Machine-learning estimates, not calculations

- barium hexafluorosilicate (11-20)/hexagonal gallium nitride (10-10): estimated r2SCAN+rVV10 work of separation 0.5 J/m²
- Hf$_{3}$Te$_{2}$ (001)/PtSn (10-10): estimated r2SCAN+rVV10 work of separation 0.5 J/m²
- calcium (100)/Ho$_{2}$O$_{2}$Se (01-11): estimated r2SCAN+rVV10 (remark: this method failed a lab check: work of separation) work of separation 1.7 J/m²
- molybdenum disilicide (110)/hexaindium heptasulfide (001): estimated r2SCAN+rVV10 (remark: this method failed a lab check: work of separation) work of separation 1.1 J/m²
- Sc(0001) on Hf-ended SrHfO3(010) (orthorhombic perovskite structure): estimated r2SCAN+rVV10 (remark: this method failed a lab check: a work of adhesion's change between two substrates) work of separation 1.8 J/m²
- barium carbonate (101)/strontium tungstate (001): estimated r2SCAN+rVV10 work of separation 0.7 J/m²
- Co$_{2}$FeAl (100)/Si$_{3}$Ge (110) [diamond structure (100)]: estimated r2SCAN+rVV10 (remark: this method failed a lab check: work of separation) work of separation 4.1 J/m²
- BaO-terminated barium titanate (001) (cubic perovskite type)/lead (001) interface: estimated r2SCAN+rVV10 (remark: this method failed a lab check: a work of adhesion's change between two substrates) work of separation 0.4 J/m²
- hafnium carbide (100)/boron phosphide (110): estimated r2SCAN+rVV10 (remark: this method failed a lab check: work of separation) work of separation 1.7 J/m²
- NiAl(110) on MoSi-ended Mo3Si(001) (A15 structure): estimated r2SCAN+rVV10 (remark: this method has passed no lab check, and failed one on pairs that react) work of separation 3.5 J/m²
- Pm-3m YPt3(100) on Pm-3m SrHg(100): estimated r2SCAN+rVV10 work of separation 3.3 J/m²
- Fm-3m Al(111) on I4/mmm Ca4As2O(001): estimated r2SCAN+rVV10 (remark: this method failed a lab check: work of separation) work of separation 1 J/m²